Surrogate-model predictions

According to estimated HSE, Fe on La's site next to Hf on La's site in hexagonal La2O3 [P-3m1] (remark: shallow levels aren't counted) has a (2-/0) CTL above the VBM of 4.6 eV.

At the ML-HSE level, the B–K complex (B_Si–Kᵢ) in sinoite (Si₂N₂O) shows an E_bind (Fermi level at the conduction band minimum, > 0 is attractive) of -0.29 eV.

According to estimated HSE, the Ca–Sr complex (CaB–SrB) in zinc-blende BAs has an E_bind (Fermi level at the valence band maximum, > 0 is attractive) of 0.81 eV.

At the ML-r²SCAN level, Pt migration by the vacancy mechanism in NiSi2 [Fm-3m] (fluorite-type, on Si's site, paired with a vacancy of Si) shows a migration barrier of 1.87 eV.